Properties predicted by machine learning for real and hypothetical materials (not first-principles results)

| Formula | Space group | Method | Result |
|---|---|---|---|
| Al3Mn3Sr4Ba2N9 | C2/c | ML-r2SCAN meta-GGA | optical dielectric constant calculated with r2SCAN 6.80 |
| BiRb3O4 | R3c | ML-HSE06 hybrid DFT | ε_inf 2.79 |